ML estimates for materials that may not exist (not simulated directly).

ML-r2SCAN predicts that BeZnGa4S8 in I-42m has an effective mass of electrons of 0.29 m0.